Machine-learning estimates, not calculations

| crystal | theory | remark | ideal work of separation [J/m^2] |
|---|---|---|---|
| R-3c Ti2O3(0001) on P63/mmc BN(0001) | ML-predicted r2SCAN+rVV10 | this method failed a lab check: work of separation | 0.54 |
| fcc Pt(100)/orthorhombic Ta3N5(001) stack | ML-predicted r2SCAN+rVV10 | this method failed a lab check: work of separation | 2.43 |
| orthorhombic RuGa2(001)/cubic KMgF3(100) stack | ML-predicted r2SCAN+rVV10 | - | 0.57 |
| tetragonal TiSb2(110)/rhombohedral Ti5Al2C3(0001) stack | ML-predicted r2SCAN+rVV10 | - | 3.15 |
| cubic CdTe(110)/c-BN(100) stack | ML-predicted r2SCAN+rVV10 | - | 0.63 |
| marcasite-type NiSb2(101)/hexagonal Ru(0001) stack | ML-predicted r2SCAN+rVV10 | - | 2.71 |
| bcc Na(111)/fcc Cu(111) stack | ML-predicted r2SCAN+rVV10 | - | 1.29 |
| interface between RuAl(110) and Ti-terminated Mn5Si3-type Ti5Si3(10−11) | ML-predicted r2SCAN+rVV10 | this method has passed no lab check, and failed one on pairs that react | 4.11 |
| fcc Au(100)/trigonal MgAl2C2(10-11) stack | ML-predicted r2SCAN+rVV10 | this method failed a lab check: work of separation | 1.87 |
| rhombohedral SrSn2As2(0001)/orthorhombic SrCaGe(001) stack | ML-predicted r2SCAN+rVV10 | this method failed a lab check: work of separation | 0.7 |
| α-SrTa2O6(001)/γ-AgI(110) stack | ML-predicted r2SCAN+rVV10 | - | 0.35 |
| fergusonite GdNbO4(010)/trigonal Ge2Sb2Te5(0001) stack | ML-predicted r2SCAN+rVV10 | - | 0.27 |
| cubic TiIr3(100)/orthorhombic Ni2Ge(001) stack | ML-predicted r2SCAN+rVV10 | - | 4.64 |
| bcc K(110)/cubic K2Se(110) stack | ML-predicted r2SCAN+rVV10 | this method failed a lab check: work of separation | 0.3 |
| rhombohedral Sb2TeSe2(0001)/tetragonal MgF2(101) stack | ML-predicted r2SCAN+rVV10 | - | 0.24 |
| bcc Mo(100)/CsCl-type ThTe(100) stack | ML-predicted r2SCAN+rVV10 | - | 3.66 |